{"formula": "two-layer LuSe3 slab", "xc": "ML-r2SCAN+rVV10", "remark": "this method failed a lab check", "work of adhesion (Wad) [J m⁻²]": 0.385}
{"formula": "two-layer SbOBr2 slab", "xc": "ML-r2SCAN+rVV10", "remark": "this method failed a lab check", "work of adhesion (Wad) [J m⁻²]": 0.221}
{"formula": "two-layer AgAlP2S6 slab", "xc": "ML-r2SCAN+rVV10", "remark": "this method failed a lab check", "work of adhesion (Wad) [J m⁻²]": 0.250}
{"formula": "bilayer Sc2SeTe2", "xc": "ML-r2SCAN+rVV10", "remark": "this method failed a lab check", "work of adhesion (Wad) [J m⁻²]": 0.290}
{"formula": "two-layer HfPHO3 slab", "xc": "ML-r2SCAN+rVV10", "remark": "this method failed a lab check", "work of adhesion (Wad) [J m⁻²]": 0.382}
{"formula": "bilayer TaNiTe3", "xc": "ML-r2SCAN+rVV10", "remark": "this method failed a lab check", "work of adhesion (Wad) [J m⁻²]": 0.351}
{"formula": "bilayer CuCl2", "xc": "ML-r2SCAN+rVV10", "remark": "this method failed a lab check", "work of adhesion (Wad) [J m⁻²]": 0.211}
{"formula": "two-layer MnSb2S4 slab", "xc": "ML-r2SCAN+rVV10", "remark": "this method failed a lab check", "work of adhesion (Wad) [J m⁻²]": 0.329}
{"formula": "bilayer ThTe3", "xc": "ML-r2SCAN+rVV10", "remark": "this method failed a lab check", "work of adhesion (Wad) [J m⁻²]": 0.294}
{"formula": "two-layer PbAs2Se4 slab", "xc": "ML-r2SCAN+rVV10", "remark": "this method failed a lab check", "work of adhesion (Wad) [J m⁻²]": 0.323}
{"formula": "bilayer LuAgP2Se6", "xc": "ML-r2SCAN+rVV10", "remark": "this method failed a lab check", "work of adhesion (Wad) [J m⁻²]": 0.256}
{"formula": "two-layer GeTe slab", "xc": "ML-r2SCAN+rVV10", "remark": "this method failed a lab check", "work of adhesion (Wad) [J m⁻²]": 0.343}